The (01-11) face of Er(OH)Se (P3m1, #156) was studied in ML-r2SCAN+rVV10 (remark: 4f levels left out), where its ionization energy equals 5.1 eV.